# Values estimated by a neural network for known or invented materials

With ML-r2SCAN, we obtain for Ca$_{12}$Y$_{4}$As$_{4}$CN$_{3}$ in No. 123 a phonon-limited resistivity at 300 K of 49 μΩ cm.
Calculations on intermetallic ScCu$_{4}$ in No. 87 with ML-PBEsol + spin-orbit coupling yield a phonon-limited resistivity at 300 K of 11.7 μΩ cm.
Calculations on DyCuZnMg2 in R-3m with ML-r2SCAN yield a phonon-limited resistivity at 300 K of 18.0 μΩ cm.
With ML-r2SCAN, we obtain for intermetallic Ti$_{5}$Co$_{2}$ in No. 15 a phonon-limited resistivity at 300 K of 188 μΩ cm.
With ML-r2SCAN, we obtain for zirconium copper silicide (Zr$_{3}$Cu$_{4}$Si$_{2}$) in No. 189 a phonon-limited resistivity at 300 K of 76 μΩ cm.
Calculations on cesium manganese vanadium arsenide (Cs$_{3}$Mn$_{4}$V$_{2}$As$_{11}$) in No. 186 with ML-PBEsol + spin-orbit coupling yield a phonon-limited resistivity at 300 K of 151 μΩ cm.
With ML-PBEsol + spin-orbit coupling, we obtain for Zr2TiWN2 in P3121 a phonon-limited resistivity at 300 K of 46.5 μΩ cm.
Calculations on Cu$_{3}$Si$_{2}$SnMo$_{2}$Rh$_{9}$ in No. 189 with ML-r2SCAN yield a phonon-limited resistivity at 300 K of 38.4 μΩ cm.
With ML-PBEsol + spin-orbit coupling, we obtain for intermetallic HfRhNiZn in No. 157 a phonon-limited resistivity at 300 K of 27.0 μΩ cm.
Calculations on CaYScFe$_{5}$Co$_{5}$P in No. 8 with ML-r2SCAN yield a phonon-limited resistivity at 300 K of 48 μΩ cm.
With ML-r2SCAN, we obtain for Y3B6Pd4Rh2CN2 in I4/mmm a phonon-limited resistivity at 300 K of 34.6 μΩ cm.
Calculations on yttrium palladium oxide (YPd$_{3}$O$_{4}$) in No. 223 with ML-r2SCAN yield a phonon-limited resistivity at 300 K of 36.7 μΩ cm.